ML estimates for real and hypothetical materials.

With ML-r2SCAN, we obtain for Ca2Cu3ZnSi4 (P-4m2) a plasma frequency of 5.4 eV.

With ML-r2SCAN, we obtain for Y3RhAu (P3m1) a plasma frequency of 2.7 eV.

With ML-r2SCAN, we obtain for SrY2Zn6 (P6/mmm) a plasma frequency of 4.7 eV.

Calculations on Cu5ZnSi (P4/mmm) with ML-r2SCAN, from the Fermi surface yield a mean plasma frequency of 7.7 eV.

Calculations on ordered Hf2Si0.875Ge0.125 (Pmc21) with ML-r2SCAN, from the Fermi surface yield a mean plasma frequency of 2.5 eV.

Calculations on Sr3Pt7Al2 (R3m) with ML-r2SCAN yield a plasma frequency of 3.3 eV.

Calculations on Gd3Rh2O (Pnma) with ML-r2SCAN+rVV10 yield a plasma frequency of 2.2 eV.

With ML-r2SCAN, we obtain for MnTi2Ru (I4/mmm) a plasma frequency of 4.0 eV.